# Output of a DFT surrogate for possibly hypothetical materials (not calculations)

When P63mc CdS(10-10) on Pnma Ca3AsN(100) is calculated with ML-r2SCAN+rVV10 with HSE06 band edges, the valence band discontinuity ΔE_v (positive if higher in CdS) is -1.86 eV.
We ran ML-hybrid DFT (HSE06) on a (111)-oriented tetragonal TlAuS surface [P4₂/nmc] (from the bulk band edges) and found that its ionisation energy is 5.10 eV.
We ran ML-r2SCAN+rVV10 on amorphous Ba58Mg42 oxide (remark: a learned potential made the glass) and found that its formation energy is -2.83 eV atom⁻¹.
We ran ML-r2SCAN+rVV10 on monoclinic FrBi₄O₆H [P2₁] and found that its electron effective mass is 0.84 m₀.
When a (201̄)-oriented monoclinic MnCo₂SiIr₃ surface [C2/m] is calculated with ML-RPBE, the adsorption energy of CH₃ calculated with the RPBE functional is 0.54 eV.
We ran ML-DFT (r2SCAN) on trigonal ZrNb₂ [P3̄m1] and found that its ρ(300 K) is 61 micro-ohm cm.
We ran ML-r2SCAN on a learned potential's paths on Ni vacancy hopping in cubic Ni₁₁Si₅ [Pm3̄m] (path: the easiest) and found that its activation energy for migration is 0.77 eV.
When amorphous Y71Zr12Hf9Al8 oxide is calculated with ML-r2SCAN+rVV10 (remark: a learned potential made the glass), the material density is 5.48 g cm⁻³.